yttrium zirconium nitride (Y₅Zr₈N₇) (Cmmm), (021) face
functional: ML-DFT-r2SCAN
surface energy: 1.64 J/m2

GaZr₃Si₂Se₂S (Pmmn)
functional: ML-DFT-r2SCAN
shear modulus: 76 GPa

ZrTe₂/ML ZrS₃
functional: ML-r2SCAN+rVV10
unrelaxed work of separation: 0.27 J/m²

barium tin phosphide (BaSn₂P₂) (P4₂mc), neutral vacant P site (Va_P), P-rich growth conditions
functional: ML-DFT-r2SCAN
formation energy: 1.65 eV

magnesium tantalum oxide (MgTaO₃) (C2/m)
functional: ML-DFT-HSE06
estimated band gap: 1.76 eV

AgAu4Bi (P6/mmm)
functional: ML-DFT-r2SCAN
formation energy: 0.05 eV/atom

Fe₀.₄₁Nb₀.₃₂Zr₀.₂₇ amorphous alloy
functional: ML-DFT-r2SCAN
remark: a learned potential made the glass; the modulus is about 15% above a fully relaxed glass's
Young's modulus: 94 GPa

monolayer ZrS3 on Os(0001)
functional: ML-r2SCAN+rVV10
unrelaxed work of separation: 2.80 J/m²

CaLaAgSe3 (P21/m)
functional: ML-r2SCAN+rVV10
hole mass: 0.94 m_e

lanthanum platinum silicide (LaPt₅Si₂) (Immm)
functional: ML-DFT-r2SCAN
shear modulus: 65 GPa

Cu(001) on Mo2B(101) (CuAl2 structure)
functional: ML-r2SCAN+rVV10
remark: this method failed a lab check
work of separation: 3.85 J/m²

Ba₃GaFe₂AsO₁₀ (Cm)
functional: ML-DFT-r2SCAN
remark: without LO-TO splitting
highest zone-center phonon: 769 cm-1

Ti alloyed with Zr (T = 450 K)
functional: ML-DFT-r2SCAN
free energy of segregation to grain boundaries: -0.17 eV

rubidium strontium tantalum sulfide (RbSrTaS₄) (R32)
functional: ML-DFT-HSE06
electronic permittivity: 3.79

a-Si₀.₅₁Y₀.₂₆Al₀.₂₃Ox
functional: ML-DFT-r2SCAN
remark: a learned potential made the glass
formation energy: -3.20 eV/atom

In₂CBr₂ (0001) (P-3m1)
functional: ML-r2SCAN+rVV10
ionization potential: 6.09 eV